Q: What does ML-r2SCAN+rVV10 give for Cs3AlSe4 (P-1) (temperature: 300)?
A: The isotope-pure κph at T = 300 K, averaged over directions (BTE, r2SCAN) is 0.34 W m⁻¹ K⁻¹.

Task: estimate the ML-DFT (r2SCAN) result for triclinic La4Ti5Te3O24 (P1).
Answer: hole effective mass 8.6 m_e

Task: estimate the ML-HSE06+SOC result for the GaSb0.8125P0.1875/In0.125Al0.875As0.8125P0.1875 heterojunction grown on Si0.25Ge0.75(001) (remark: this method failed a lab check).
Answer: CBO (In0.125Al0.875As0.8125P0.1875 − GaP0.1875Sb0.8125) -0.16 eV

Task: estimate the ML-r2SCAN+rVV10 result for the (101) surface of NaCuSiTe2 (Pnma).
Answer: VBM depth below vacuum 3.95 eV

Q: What does ML-DFT (r2SCAN) give for tetragonal SrNi2P2 (310) (I4/mmm)?
A: The WF is 3.50 eV.

Q: What does ML-r2SCAN+U give for trigonal MgMnZr2O5N (21-30) (P31m)?
A: The γ_surf is 1.34 J/m².

Task: estimate the ML model of a dielectric-dependent hybrid+SOC result for β-Al0.25In0.25Ga1.5O3/β-Al1.25In0.5Ga0.25O3 on β-Al0.25Ga1.75O3(010) (remark: this method failed a lab check).
Answer: VBO (β-Al0.25In0.25Ga1.5O3 − β-Al1.25In0.5Ga0.25O3) 0.15 eV

Task: estimate the ML-r2SCAN+rVV10 with HSE06 band edges result for monolayer ZrS2 on Cu(111) (remark: this method failed a lab check).
Answer: Schottky barrier to the conduction band 0.33 eV

Task: estimate the ML-DFT (r2SCAN) result for amorphous Ga37Te63 (remark: a learned potential made the glass).
Answer: static relative permittivity 17.0

Task: estimate the ML-DFT (r2SCAN) result for γ-Mg2GeO4 (110) (from the bulk band edges).
Answer: VBM depth below vacuum 7.82 eV

Task: estimate the ML-r2SCAN+rVV10 with HSE06 band edges result for the orthorhombic Ni2Si(100)/orthorhombic AlGaN2(010) [wurtzite (10-10)] interface, lattice match 3 (remark: this method failed a lab check).
Answer: Schottky barrier to the conduction band 2.15 eV

Task: estimate the ML-DFT (r2SCAN) result for orthorhombic ScHfGe4 (001) (Amm2).
Answer: WF 4.56 eV